{"formula": "Mn5S8Sc2", "sg": "I-4m2", "case": "Si_Mn center", "xc": "ML-DD-RSH-CAM", "remark": "further charges may be stable", "acceptor level (0/-1) above Ev [eV]": 3.40}
{"formula": "IrTe6Br3", "sg": "R-3c", "case": "S on Br's site", "xc": "ML-HSE", "remark": "further charges may be stable", "acceptor level (0/-1) above Ev [eV]": 0.48}
{"formula": "BaY2F8", "sg": "C2/m", "case": "F vacancy", "xc": "ML-r2SCAN with HSE06 band edges", "remark": "further charges may be stable", "acceptor level (0/-1) above Ev [eV]": 8.33}
{"formula": "As2MgSn", "sg": "I-42d", "case": "Ag_Sn center", "xc": "ML-HSE", "remark": "further charges may be stable", "acceptor level (0/-1) above Ev [eV]": 0.47}
{"formula": "Lu2O9SrV2", "sg": "Cmc21", "case": "Va_V center", "xc": "ML-DD-RSH-CAM", "remark": "further charges may be stable", "acceptor level (0/-1) above Ev [eV]": 3.24}
{"formula": "ThAlCu3Se5", "sg": "P-1", "case": "Cu vacancy", "xc": "ML-HSE", "remark": "further charges may be stable", "acceptor level (0/-1) above Ev [eV]": 0.06}
{"formula": "Cu2SSiTe3Zn", "sg": "Cm", "case": "P_S center", "xc": "ML-r2SCAN with HSE06 band edges", "remark": "further charges may be stable", "acceptor level (0/-1) above Ev [eV]": 0.07}
{"formula": "AlGaP2", "sg": "P-4m2", "case": "Pt_Ga center", "xc": "ML-DD-RSH-CAM", "remark": "further charges may be stable", "acceptor level (0/-1) above Ev [eV]": 1.22}